Rough figures, taken from calculations and perturbed at random.

With exchange and correlation described by approximate r2SCAN, the binding energy (positive if they attract) (N_O(-1) + S_O(0) → N_O–S_O(-1)) for N on O's site next to S on O's site in β-Ga2O3 (C2/m) is 0.25 eV.
The approximate PBE0 value of the binding energy (positive if they attract) (F_O(+1) + Lu_Hf(0) → F_O–Lu_Hf(+1)) for the Lu$_{Hf}$–F$_{O}$ complex in monoclinic hafnium oxide is 0.28 eV.
The short answer is that the approximate HSE06 binding energy (positive if they attract) (Cl_O(+1) + N_O(-1) → Cl_O–N_O(0)) for Cl on O's site next to N on O's site in beta-Ga2O3 (C2/m) is 0.3 eV.
Within the approximate HSE06 approximation, the binding energy (positive if they attract) (Sc_Ga(0) + H_i(+1) → Sc_Ga–H_i(+1)) for the H$_{i}$–Sc$_{Ga}$ complex in wurtzite gallium nitride takes the value 0.73 eV.
The approximate PBE0 functional places the binding energy (positive if they attract) (Y_Zr(0) + H_i(+1) → Y_Zr–H_i(+1)) for the H$_{i}$–Y$_{Zr}$ complex in ordered Hf$_{0.5}$Zr$_{0.5}$O$_2$ (Pc, No. 7, atomically ordered alloy) at about -0.14 eV.
The approximate r2SCAN data give the binding energy (positive if they attract) (P_Se(0) + P_Se(0) → P_Se–P_Se(0)) for the P$_{Se}$–P$_{Se}$ complex in 2H-tungsten diselenide (remark: P_Se–P_Se(0) has its parts in two layers) as 0.1 eV.
For the v$_{N}$–C$_{N}$ complex in c-boron nitride (remark: C_N–v_N can rearrange into a lower defect; v_N can rearrange into a lower defect), approximate PBE0 gives the binding energy (positive if they attract) (C_N(-1) + v_N(+1) → C_N–v_N(0)) as about 0.86 eV.
Estimated binding energy (positive if they attract) (Ge_Al(-1) + Zr_Al(-1) → Ge_Al–Zr_Al(-2)) for the Zr$_{Al}$–Ge$_{Al}$ complex in 2H-aluminum nitride (remark: the host may rearrange around Ge_Al–Zr_Al(-2)) (approximate HSE06): 1.14 eV.
